These calculated values have been blurred a little, so none is exact.

We consider the Zr–N complex (Zr_La–N_O) in hexagonal lanthana (P3̄m1), for which the approximate DFT (r2SCAN) E(d = 5.39 Å) − E(nearest pair) for q = 0 (lowest found) is about 0.4 eV.
Result for diffusion of Nb-site Sn via Nb vacancies in cubic niobium metal (Nb) (Im3̄m, bcc), approximate DFT (r2SCAN) level, energy of vacancy formation: 2.9 eV.
Going by approximate DFT (r2SCAN), the migration barrier ΔEm in all three dimensions (upper limit) for interstitial Pd diffusion in trigonal lanthana (La₂O₃) (P3̄m1, hexagonal, charge state 0) should be about 1.1 eV.
Question: For a Σ = 13 (510) molybdenum grain boundary with C inserted in cavity 1 and a second C in place of the tightly packed Mo atom, what is the ΔE_seg per defect in approximate HSE06 (Ansatz, on a learned potential's structure, coarse mesh)? Answer: about -1.7 eV.
Entry for Se_As at the AlAs/GaAs(001) interface (areal density 1.56 × 10¹⁴ cm⁻²): approximate DFT (r2SCAN) impurity energy difference (AlAs bulk minus GaAs bulk) = -0.15 eV.
The approximate DFT (r2SCAN) number for the E_rel (Ge site, Si₀.₅Ge₀.₅ atomic layer 2, main interface site = 0) of the Si₀.₅Ge₀.₅/Si(110) heterostructure with an interfacial Ge or Si atom replaced by Te (areal density 1.19 × 10¹⁴ cm⁻²) (remark: the alloy is an ordered stand-in) is 0.01 eV.
The approximate hybrid DFT (HSE06) result for the energy barrier for migration within the (0 0 1) plane of interstitial Cr diffusion in tetragonal stannous oxide (SnO) (P4/nmm, tetragonal, charge state +1, unpaired electrons: 3) (remark: If the spin changes on the way, to 5 unpaired electrons, the barrier in r2SCAN could be as low as 1.24 eV; If the spin changes on the way, to 5 unpaired electrons, the barrier in HSE06 could be as low as 1.06 eV) is about 1.69 eV.
Entry for the Ge–Ga complex (Ge_Si–Ga_Si) in 4H-silicon carbide: approximate hybrid DFT (HSE06) acceptor level (0/-) above Ev = about -0.2 eV.
